{"compound": "silver copper selenide AgCuSe₂", "space_group": "C2/m", "system": "(100) face", "method": "ML-r2SCAN+rVV10", "E_vac − EF [eV]": 5.44}
{"compound": "rhodium antimonide Rh₃Sb₂", "space_group": "P3̄m1", "system": "(101̄0) face", "method": "ML-r2SCAN", "E_vac − EF [eV]": 4.65}
{"compound": "Y5SiN4", "space_group": "C2/m", "system": "(10-7) surface", "method": "ML-r2SCAN", "E_vac − EF [eV]": 2.59}
{"compound": "Co2Ga3", "space_group": "P-3m1", "system": "(0001) surface", "method": "ML-r2SCAN+rVV10", "E_vac − EF [eV]": 4.71}
{"compound": "GeV₃OS₄", "space_group": "Pbam", "system": "(201) face", "method": "ML-r2SCAN", "E_vac − EF [eV]": 4.80}
{"compound": "titanium tin antimonide TiSn₃Sb₅", "space_group": "Pmmm", "system": "(103) face", "method": "ML-r2SCAN+rVV10", "E_vac − EF [eV]": 4.37}
{"compound": "Sc₃InSnAu intermetallic", "space_group": "P4/mmm", "system": "(001) face", "method": "ML-PBEsol", "E_vac − EF [eV]": 4.26}
{"compound": "Sc₅O₄N₂", "space_group": "Cmcm", "system": "(001) face", "method": "ML-r2SCAN", "E_vac − EF [eV]": 2.75}
{"compound": "RhPt₃ZnTm₃ intermetallic", "space_group": "P4/nmm", "system": "(100) face", "method": "ML-r2SCAN", "E_vac − EF [eV]": 3.76}
{"compound": "Cu₅Mg intermetallic", "space_group": "Cmmm", "system": "(310) face", "method": "ML-r2SCAN", "E_vac − EF [eV]": 4.27}
{"compound": "Pd5Cd", "space_group": "P-3", "system": "(10-12) surface", "method": "ML-r2SCAN", "E_vac − EF [eV]": 4.89}
{"compound": "MgMn₂Al₂Zn₁₅Au₁₂", "space_group": "P1̄", "system": "(1̄15) face", "method": "ML-r2SCAN", "E_vac − EF [eV]": 4.50}
{"compound": "HfZr₃Pt₂ intermetallic", "space_group": "P4mm", "system": "(110) face", "method": "ML-r2SCAN", "E_vac − EF [eV]": 3.82}
{"compound": "ScPt₃ intermetallic", "space_group": "P6₃/mmc", "system": "(101̄0) face", "method": "ML-r2SCAN", "E_vac − EF [eV]": 4.77}
{"compound": "lanthanum rhodium silicide LaRhSi₂", "space_group": "Cmcm", "system": "(130) face", "method": "ML-r2SCAN", "E_vac − EF [eV]": 3.73}
{"compound": "Fe₅Ni₂ intermetallic", "space_group": "R3̄m", "system": "(101̄7) face", "method": "ML-r2SCAN", "E_vac − EF [eV]": 4.63}
{"compound": "gallium silicide Ga₁₃Si₂", "space_group": "P1̄", "system": "(031) face", "method": "ML-r2SCAN+rVV10", "E_vac − EF [eV]": 4.31}
{"compound": "tantalum niobium germanide Ta₄NbGe₃", "space_group": "I4/mcm", "system": "(111) face", "method": "ML-r2SCAN", "E_vac − EF [eV]": 4.22}
{"compound": "La₄Ge₂N", "space_group": "Cmce", "system": "(001) face", "method": "ML-PBEsol", "E_vac − EF [eV]": 2.35}
{"compound": "Y₃Rh intermetallic", "space_group": "Cmcm", "system": "(010) face", "method": "ML-r2SCAN", "E_vac − EF [eV]": 2.97}
{"compound": "Hf₃Ag₄Ga₄ intermetallic", "space_group": "Immm", "system": "(001) face", "method": "ML-r2SCAN", "E_vac − EF [eV]": 4.27}
{"compound": "Ta3TcIr2W9", "space_group": "Immm", "system": "(013) surface", "method": "ML-PBEsol", "E_vac − EF [eV]": 4.50}
{"compound": "V8GaC4", "space_group": "C2/m", "system": "(111) surface", "method": "ML-r2SCAN", "E_vac − EF [eV]": 3.98}
{"compound": "TbMg₅ intermetallic", "space_group": "Cmmm", "system": "(201) face", "method": "ML-r2SCAN", "E_vac − EF [eV]": 3.61}
{"compound": "lanthanum platinum germanide La₃Pt₂Ge₃", "space_group": "Cmcm", "system": "(100) face", "method": "ML-PBEsol", "E_vac − EF [eV]": 3.50}
{"compound": "chromium indium selenide CrIn₂Se₆", "space_group": "P4₂/mnm", "system": "(110) face", "method": "ML-r2SCAN+rVV10", "E_vac − EF [eV]": 5.80}
{"compound": "Mg₉Pt₅ intermetallic", "space_group": "P6₃/m", "system": "(101̄0) face", "method": "ML-r2SCAN", "E_vac − EF [eV]": 3.77}
{"compound": "Cs₃OsPb₄ intermetallic", "space_group": "Pmmn", "system": "(100) face", "method": "ML-r2SCAN", "E_vac − EF [eV]": 2.40}
{"compound": "CaMgGa₂ intermetallic", "space_group": "Pnma", "system": "(101) face", "method": "ML-r2SCAN", "E_vac − EF [eV]": 3.07}
{"compound": "zirconium manganese telluride Zr₂MnTe₂", "space_group": "I4/mmm", "system": "(001) face", "method": "ML-r2SCAN+rVV10", "E_vac − EF [eV]": 4.17}
{"compound": "SrPt₃Ag₂ intermetallic", "space_group": "P6/mmm", "system": "(202̄1) face", "method": "ML-r2SCAN", "E_vac − EF [eV]": 4.07}
{"compound": "Th₃SbAs₃", "space_group": "P4/nmm", "system": "(001) face", "method": "ML-r2SCAN+rVV10", "E_vac − EF [eV]": 4.24}